{"formula": "Lu3TiAl2Ag2Pd", "sg": "P-62m", "xc": "ML-r2SCAN meta-GGA", "B/G": 2.28}
{"formula": "YNp3Bi2Pd2PtO18", "sg": "R3m", "xc": "ML-r2SCAN meta-GGA", "B/G": 2.36}
{"formula": "Ga3Rh4Ir", "sg": "R-3m", "xc": "ML-r2SCAN meta-GGA", "B/G": 2.74}
{"formula": "Al3Pd2NiNb2Hf", "sg": "Amm2", "xc": "ML-r2SCAN meta-GGA", "B/G": 2.32}
{"formula": "Sn8AgAu3", "sg": "R-3m", "xc": "ML-r2SCAN+rVV10", "B/G": 4.54}
{"formula": "Li7Cu2", "sg": "P-31m", "xc": "ML-r2SCAN meta-GGA", "B/G": 2.52}
{"formula": "Ru5Sc6", "sg": "Immm", "xc": "ML-r2SCAN meta-GGA", "B/G": 2.78}
{"formula": "Ra", "sg": "Im-3m", "xc": "ML-r2SCAN meta-GGA", "B/G": 1.70}
{"formula": "CaSrLa2", "sg": "F-43m", "xc": "ML-r2SCAN meta-GGA", "B/G": 1.71}
{"formula": "Ca8Cu3Si2NiGe5", "sg": "Cmm2", "xc": "ML-r2SCAN meta-GGA", "B/G": 1.58}
{"formula": "Ga3Cu4Mg", "sg": "R-3m", "xc": "ML-r2SCAN meta-GGA", "B/G": 3.54}
{"formula": "BeAu2SiS4", "sg": "I-42m", "xc": "ML-r2SCAN meta-GGA", "B/G": 3.25}
{"formula": "Au2Sr7Ba3", "sg": "R-3m", "xc": "ML-r2SCAN meta-GGA", "B/G": 1.85}
{"formula": "Te2ZnInAs", "sg": "P4/mmm", "xc": "ML-r2SCAN meta-GGA", "B/G": 2.21}
{"formula": "Mn2VGa2Ni5Rh4", "sg": "I4/mmm", "xc": "ML-r2SCAN meta-GGA", "B/G": 2.28}
{"formula": "Cu2La2O2SeS", "sg": "P4mm", "xc": "ML-r2SCAN meta-GGA", "B/G": 2.15}